Machine-learning estimates, not calculations

Task: estimate the ML-predicted r2SCAN+rVV10 result for a Fm-3m NaCl(100)/F-43m BeTe(100) junction.
Answer: ideal work of separation (W_sep) 0.52 J/m²

Task: estimate the ML-predicted r2SCAN+rVV10 result for Pm-3m MgAu(100) on I4/mcm W5Si3(110).
Answer: ideal work of separation (W_sep) 3.06 J/m²

Task: estimate the ML-predicted r2SCAN+rVV10 result for Zn(0001) on TaN-ended Ta2N(11−21) (ε-Fe2N structure) (remark: this method has passed no lab check, and failed one on pairs that react).
Answer: separation work 2.56 J/m²

Task: estimate the ML-predicted r2SCAN+rVV10 result for a P-3m1 PdTe2(0001)/Pnma MoGe2(001) junction.
Answer: ideal work of separation (W_sep) 1.82 J/m²

Q: What does ML-predicted r2SCAN+rVV10 give for I4/m Nb5Te4(100) on P-6m2 TaN(10-11)?
A: The ideal work of separation (W_sep) is 1.81 J/m².

Q: What does ML-predicted r2SCAN+rVV10 give for Fm-3m TiN(100) on I4/mmm WSi2(001)?
A: The ideal work of separation (W_sep) is 1.64 J/m².

Q: What does ML-predicted r2SCAN+rVV10 give for a R-3c Ni3C(11-23)/I4/mcm Fe2B(001) junction?
A: The ideal work of separation (W_sep) is 4.55 J/m².

Task: estimate the ML-predicted r2SCAN+rVV10 result for a R-3m Ti8C5(01-12)/I4/mmm TiAl3(001) junction.
Answer: ideal work of separation (W_sep) 3.09 J/m²

Task: estimate the ML-predicted r2SCAN+rVV10 result for an I4_1/a SrWO4(001)/I4/mmm Ba4As2O(001) junction.
Answer: ideal work of separation (W_sep) 0.69 J/m²

Q: What does ML-predicted r2SCAN+rVV10 give for a Pnma NiGe(011)/P6_3mc ZnO(10-10) junction (remark: this method failed a lab check: work of separation)?
A: The ideal work of separation (W_sep) is 1.85 J/m².

Q: What does ML-predicted r2SCAN+rVV10 give for Imma BaAg2(121) on F-43m ScNiBi(110) (remark: this method failed a lab check: work of separation)?
A: The ideal work of separation (W_sep) is 1.53 J/m².

Q: What does ML-predicted r2SCAN+rVV10 give for a P-3m1 Ag2F(01-11)/Pca2_1 PtGeSe(010) junction (remark: this method failed a lab check: work of separation)?
A: The ideal work of separation (W_sep) is 1.02 J/m².